Estimated by a model fitted to DFT

With ML-estimated HSE06, we obtain for a H atom at an interstitial site beside an Y atom occupying a Si site in beta-Si3N4 a binding energy with the Fermi level at mid-gap of 1.46 eV.
Calculations on one P atom in place of a host Si atom and Ge occupying one Si site side by side in silicon with ML-estimated HSE06 yield a binding energy evaluated at the valence band's top of -0.01 eV.
Calculations on a complex of Nb on the Zr sublattice and the Be_Zr substitutional defect at nearest-neighbour separation in monoclinic ZrO2 with estimated HSE06 (remark: shallow levels aren't counted) yield a transition level below conduction band (+1/-1) of 3.98 eV.
Calculations on the As_Ge-Li_i pair in germanium with estimated HSE06 (remark: shallow levels aren't counted) yield a location of ε(+2/0) above the valence band edge of 0.56 eV.
With ML-predicted HSE06, we obtain for F replacing an O atom next to interstitial Cr in HfO2 [Pca21] (remark: shallow levels aren't counted) a E_C − ε(+1/0) of 1.36 eV.
Calculations on the first-neighbour pair formed by one Na atom in place of a host Sr atom and one Lu atom in place of a host Ti atom in tetragonal SrTiO3 with estimated HSE06 (remark: shallow levels aren't counted) yield a transition level above valence band (-1/-2) of 0.54 eV.
With estimated r2SCAN, we obtain for Zr_Cd + V_Cd complex in charge state 0 in CdTe [F-43m] (zinc-blende) a migration barrier of 1.34 eV.
Calculations on the -1 state of the Re_Al–V_Al complex in α-Al2O3 with surrogate r2SCAN yield a kinetic barrier to long-range diffusion of 3 eV.
With surrogate r2SCAN, we obtain for Be interstitial [0] in SiC [F-43m] (3C) a rate-limiting migration barrier of 2 eV.
Calculations on the H interstitial adjacent to one Ti atom in place of a host In atom in CuAu-I ordered InGaAs2 [P-4m2] (an ordered alloy) with surrogate HSE06 yield a binding energy of the complex formed via Ti_In(+1) + H_i(+1) + 2 e⁻ → Ti_In–H_i(0) of 0.07 eV.
With ML-estimated HSE06, we obtain for Al at a Si site paired with substitutional Na on the Si sublattice in α-quartz SiO2 (remark: shallow levels aren't counted) a -2/-3 level relative to the VBM of 4.38 eV.
With estimated HSE06, we obtain for one H atom in an interstitial position in the first coordination shell of an interstitial Co atom in wurtzite GaN (remark: shallow levels aren't counted) a transition level above valence band (+3/+2) of 0.64 eV.
With ML-estimated HSE06, we obtain for the Li_Y-N_O pair in bixbyite Y2O3 a binding energy (positive if they attract) (Li_Y(-2) + N_O(+2) → Li_Y–N_O(0)) of 2.37 eV.
With ML-HSE06, we obtain for C on Al's site next to a vacancy of N in wurtzite AlN [P63mc] (remark: shallow levels aren't counted) a E(-1/-2) − E_VBM of 4.51 eV.
With surrogate r2SCAN, we obtain for mobile interstitial Mo in charge state 0 in ZnSe [F-43m] (zinc-blende) a hopping barrier for long-range diffusion of 1 eV.
With ML-HSE06, we obtain for the Ca_Sc-S_O complex in bixbyite Sc2O3 a defect-pair binding energy for Ca_Sc(-1) + S_O(0) → Ca_Sc–S_O(-1) of 0.16 eV.